Li(110) on ThO2(110) (fluorite structure) was studied in ML-r2SCAN+rVV10 (remark: this method failed a lab check), where its interface separation energy equals 1.27 J/m^2. Cu2F6Sr [P-31m] was studied in ML-r²SCAN, where its high-frequency dielectric constant equals 2.38. La6O3Se3Sr2 [C2] was studied in ML-r²SCAN, where its estimated band gap equals 0.00 eV. Within ML-r2SCAN with HSE06 band edges, an Ag-site vacancy in AgNb2O6 [I222] (in the growth limit that most favours this defect) (remark: further charges may be stable) is found to have a defect formation enthalpy with the Fermi energy at midgap of 1.46 eV. The (11-20) surface of BeZn3 [P63/mmc] was studied in ML-r2SCAN+rVV10, where its workfunction equals 4.44 eV. Within ML-r²SCAN, glassy Al0.68Si0.27Sr0.05O1.112N0.332 (remark: a learned potential made the glass) is found to have an estimated E_gap (incl. tail states) of 3.39 eV. The (100) face of InO6RaSbSr [F-43m] was studied in ML-r²SCAN, where its ionization energy equals 4.51 eV. Within ML-r²SCAN, AgAlMg6 [I4/mmm] is found to have a bare plasma frequency ωpl of 7.10 eV. Cu with O in solid solution (700 K) was studied in ML-r²SCAN, where its free energy of grain boundary segregation equals -0.82 eV. Within ML-r²SCAN, the (100) face of GeLi2S2Te2Zn [C2] is found to have an ionization energy of 5.16 eV. GeRhY [Pnma] was studied in ML-r²SCAN, where its resistivity ρ at 300 K equals 50 micro-ohm cm. Within ML-r2SCAN and HSE06, CrFeO7Sc3 [P6_3] is found to have an εs of 18.3. Within ML-r2SCAN+rVV10, monolayer WSi2N4 on Td-MoTe2 is found to have an unrelaxed W_sep of 0.27 J/m^2. Within ML-r²SCAN, the (100) face of MnZn2 [Fd-3m] is found to have a workfunction of 4.17 eV. Within ML-r2SCAN+rVV10 and HSE06, Br8Ta3 [P-3m1] is found to have an εs of 7.3. Within ML-r²SCAN, BaRhZn2 [R-3m] is found to have a G of 18.7 GPa. Within ML-HSE, CaTiO3 [R-3c] is found to have a formation energy from the elements of -3.28 eV atom⁻¹. Sr6NbIn4Ni8Ag [C2/m] was studied in ML-r²SCAN, where its G equals 24.0 GPa. Within ML-HSE, Na4SSe4Te3Y4 [R3m] is found to have a high-frequency dielectric constant of 5.71. an amorphous SiO2/HfO2 gate stack with 50% Gd–50% Zr oxide dipole layer was studied in ML-r²SCAN (remark: a learned potential made the glass; this method failed a lab check; the HfO2 is largely crystalline), where its gate threshold voltage shift equals -0.257 V. Within ML-HSE, C18H34TlN4O14 [P-1] is found to have an estimated band gap of 3.68 eV. A dilute solid solution of silver in tin (Sn) [I4_1/amd] was studied in ML-r²SCAN, where its solution energy E_sol (elemental solute reference) equals 0.42 eV. Within ML-r²SCAN, Al2Ge2Sr3 [Immm] is found to have an estimated band gap of 0.00 eV. Within ML-r²SCAN, amorphous Sn61Ga39 oxynitride with 6% N (remark: a learned potential made the glass) is found to have an ε(0) of 14.3.